compound & symmetry & system & functional & result \\
\hline
orthorhombic NiCu₃O₄ & Cmmm, no. 65 & (001) surface & ML-RPBE & DFT-RPBE OH adsorption energy 0.69 eV \\
tetragonal AuY₃S₄ & I4/mmm, no. 139 & (100) surface & ML-r2SCAN meta-GGA & ΔE_COOH* (r2SCAN) -0.91 eV \\
tetragonal Ta₄Nb₅Mo & P4/mmm, no. 123 & (201) surface & ML-r2SCAN meta-GGA & ΔE_CO* (r2SCAN) -3.02 eV \\
tetragonal Ni₇Be₄Cs & P4mm, no. 99 & (103) surface & ML-RPBE & RPBE-calculated hydrogen adsorption energy ΔE_H* -0.57 eV \\
monoclinic LaCe₃Cu₆Ni₂Ag₆ & P2, no. 3 & (001) surface & an ML model of the study of adsorption in HSE06 (starting from r²SCAN's structures) & S adsorption energy (HSE06) -2.54 eV \\
tetragonal MnCu & P4/nmm, no. 129 & (001) surface & ML-RPBE & RPBE-calculated hydrogen adsorption energy ΔE_H* -0.06 eV \\
trigonal Fr₃K₃Tl₂Au₁₂Se₁₀ & P31m, no. 157 & (0001) surface & an ML model of the study of adsorption in HSE06 (starting from r²SCAN+rVV10's structures) & energy of adsorption of CO from the Heyd–Scuseria–Ernzerhof (HSE06) functional -0.19 eV \\
hexagonal SrRh₂Pt₃ & P6/mmm, no. 191 & (202̄1) surface & ML-RPBE & RPBE-calculated hydrogen adsorption energy ΔE_H* -0.67 eV \\
rhombohedral La₄Y₆Ir₆Os₄O₃₅ & R3m, no. 160 & (011̄8) surface & an ML model of the study of adsorption in HSE06+D4 (starting from r²SCAN's structures) & oxygen adsorption energy E_ads at the HSE06-D4 level 0.74 eV \\
tetragonal Sm₁₀Po₁₉ & P4₂/n, no. 86 & (001) surface & ML-r2SCAN meta-GGA & r²SCAN adsorption energy of H 0.27 eV \\
tetragonal NbNi₄As₂ & P4₂/mnm, no. 136 & (100) surface & an ML model of the study of adsorption in HSE06+D4 (starting from r²SCAN+rVV10's structures) & hydrogen adsorption energy E_ads at the HSE06-D4 level -0.91 eV \\
Ru3Co3Si2 & R3m & (0001) surface & ML-r2SCAN meta-GGA & r²SCAN adsorption energy of H -0.57 eV \\